# Properties predicted by machine learning for materials that may not exist

1. EuPO<sub>4</sub> (I4<sub>1</sub>/a): ML-r²SCAN fractional change in magnetic moment per fractional change in volume 0.18
2. CrV2Se2O4 (Pc): ML-r²SCAN+rVV10 fractional change in magnetic moment per fractional change in volume 0.29